ML estimates for possibly hypothetical materials (not calculations).

Q: What does ML-r²SCAN+rVV10 give for monolayer HfS2 on ZrSiSe?
A: The unrelaxed work of adhesion is 0.25 J m⁻².

Task: estimate the ML-r²SCAN+rVV10 result for ML arsenene on a ZrSiS electrode.
Answer: unrelaxed work of adhesion 0.27 J m⁻²

Task: estimate the ML-r²SCAN+rVV10 result for ML GaS on an AuIn₂ (111) electrode.
Answer: unrelaxed work of adhesion 0.28 J m⁻²

Task: estimate the ML-r²SCAN+rVV10 result for ML ZrS₃ on a Tl (101̄0) electrode.
Answer: unrelaxed work of adhesion 0.43 J m⁻²

Q: What does ML-r²SCAN+rVV10 give for monolayer WSi2N4 on Ru(10-11)?
A: The unrelaxed work of adhesion is 0.61 J m⁻².

Task: estimate the ML-r²SCAN+rVV10 result for monolayer BiOBr on Cu(100).
Answer: unrelaxed work of adhesion 0.50 J m⁻²

Q: What does ML-r²SCAN+rVV10 give for monolayer ZrNCl on graphite?
A: The unrelaxed work of adhesion is 0.29 J m⁻².

Task: estimate the ML-r²SCAN+rVV10 result for ML SnS on a HfN (100) electrode.
Answer: unrelaxed work of adhesion 1.93 J m⁻²

Task: estimate the ML-r²SCAN+rVV10 result for ML MoS₂ on a Bi (0001) electrode.
Answer: unrelaxed work of adhesion 0.30 J m⁻²

Q: What does ML-r²SCAN+rVV10 give for ML MoS₂ on a Cu (100) electrode?
A: The unrelaxed work of adhesion is 1.12 J m⁻².

Task: estimate the ML-r²SCAN+rVV10 result for monolayer PbI2 on ZrSiTe.
Answer: unrelaxed work of adhesion 0.19 J m⁻²

Task: estimate the ML-r²SCAN+rVV10 result for ML WSSe (Se side down) on a Sb (011̄2) electrode.
Answer: unrelaxed work of adhesion 0.35 J m⁻²

Task: estimate the ML-r²SCAN+rVV10 result for ML PbI₂ on a Pd (110) electrode.
Answer: unrelaxed work of adhesion 1.54 J m⁻²

Task: estimate the ML-r²SCAN+rVV10 result for ML BiOCl on an Al (110) electrode.
Answer: unrelaxed work of adhesion 0.34 J m⁻²

Task: estimate the ML-r²SCAN+rVV10 result for ML GaTe on an Ir (100) electrode.
Answer: unrelaxed work of adhesion 1.63 J m⁻²

Task: estimate the ML-r²SCAN+rVV10 result for ML antimonene on a Mo (110) electrode.
Answer: unrelaxed work of adhesion 1.81 J m⁻²

Task: estimate the ML-r²SCAN+rVV10 result for ML PbI₂ on a Cd (101̄0) electrode.
Answer: unrelaxed work of adhesion 0.25 J m⁻²

Task: estimate the ML-r²SCAN+rVV10 result for ML HfS₂ on a Sc (0001) electrode.
Answer: unrelaxed work of adhesion 2.69 J m⁻²

Task: estimate the ML-r²SCAN+rVV10 result for ML MoTe₂ on an AuAl₂ (111) electrode.
Answer: unrelaxed work of adhesion 0.63 J m⁻²

Task: estimate the ML-r²SCAN+rVV10 result for ML WSe₂ on a Cu (100) electrode.
Answer: unrelaxed work of adhesion 0.86 J m⁻²

Q: What does ML-r²SCAN+rVV10 give for ML h-BN on a NiSi₂ (111) electrode?
A: The unrelaxed work of adhesion is 0.28 J m⁻².

Task: estimate the ML-r²SCAN+rVV10 result for ML h-BN on a MoSi₂ (110) electrode.
Answer: unrelaxed work of adhesion 0.36 J m⁻²

Task: estimate the ML-r²SCAN+rVV10 result for ML SnO on a Nb (110) electrode.
Answer: unrelaxed work of adhesion 1.57 J m⁻²

Q: What does ML-r²SCAN+rVV10 give for ML arsenene on a Ni (111) electrode?
A: The unrelaxed work of adhesion is 1.70 J m⁻².

Q: What does ML-r²SCAN+rVV10 give for ML α-In₂Se₃ (tetrahedral In down) on an Au (110) electrode?
A: The unrelaxed work of adhesion is 0.63 J m⁻².

Q: What does ML-r²SCAN+rVV10 give for ML ZrNCl on a Zn (0001) electrode?
A: The unrelaxed work of adhesion is 0.31 J m⁻².

Q: What does ML-r²SCAN+rVV10 give for ML BiOBr on an Au (111) electrode?
A: The unrelaxed work of adhesion is 0.39 J m⁻².

Q: What does ML-r²SCAN+rVV10 give for monolayer GaSe on Nb2CS2?
A: The unrelaxed work of adhesion is 0.28 J m⁻².

Q: What does ML-r²SCAN+rVV10 give for ML WSe₂ on a Sb (011̄2) electrode?
A: The unrelaxed work of adhesion is 0.35 J m⁻².

Task: estimate the ML-r²SCAN+rVV10 result for ML PtTe₂ on a Sb (011̄2) electrode.
Answer: unrelaxed work of adhesion 0.41 J m⁻²

Q: What does ML-r²SCAN+rVV10 give for ML α-In₂Se₃ (tetrahedral In down) on an As (0001) electrode?
A: The unrelaxed work of adhesion is 0.23 J m⁻².

Task: estimate the ML-r²SCAN+rVV10 result for ML SnSe₂ on a NiAl (110) electrode.
Answer: unrelaxed work of adhesion 4.49 J m⁻²